A fitted model's guesses (not first-principles results)

We ran ML-r2SCAN on amorphous Al₂O₃ with a crystalline V₃TaN₄ overlayer (remark: a learned potential made the glass; this method failed a lab check) and found that its WF_eff is 3.53 eV. We ran ML-r2SCAN on Fe₂Ru₃In (P4/mmm, #123) and found that its G-modulus is 100 GPa.